Formula & Space group & System & Theory & Remark & Result \\
\hline
a-Sn$_{12}$Sb$_{20}$Te$_{68}$ & - & - & ML-r²SCAN+rVV10 & a learned potential made the glass & mass density 5.95 g/cm^3 \\
Sr$_{2}$InGa$_{2}$SbTe$_{8}$ & #33 & (010) slab & ML-r²SCAN & - & E$_{vac}$ − E$_{VBM}$ 5.20 eV \\
ScNi3As2 & C2/m & (11-3) surface & ML-RPBE & - & E$_{ads}$ of CO (RPBE) -1.53 eV \\
VMo gate electrode on a-HfSiO$_{4}$ & - & - & ML-r²SCAN & a learned potential made the glass & unrelaxed W$_{sep}$ 1.93 J m-2 \\
BaZr0.25Ti0.75O3/SrZr0.75Hf0.25O3 on Ba0.5Ca0.5ZrO3(001) & - & - & an ML model of a dielectric-dependent hybrid with spin–orbit coupling & this method failed a lab check & conduction band lineup (SrZr$_{0.75}$Hf$_{0.25}$O$_{3}$ measured from BaZr$_{0.25}$Ti$_{0.75}$O$_{3}$) 2.01 eV \\
cubic AlSb(111)A/tetragonal ZnSiAs$_{2}$(110) & - & - & ML-r²SCAN+rVV10 with HSE06 band edges & - & valence band lineup (AlSb measured from ZnSiAs$_{2}$) 0.11 eV \\
P63mc ZnO(10-10) on P-3m1 ZrS2(0001) & - & - & ML-r²SCAN+rVV10 with HSE06 band edges & - & valence band lineup (ZnO measured from ZrS$_{2}$) 0.03 eV \\
Ge2O(BO3)2 & Cm & (010) surface, from the bulk band edges & ML-r²SCAN & - & E$_{vac}$ − E$_{VBM}$ 8.88 eV \\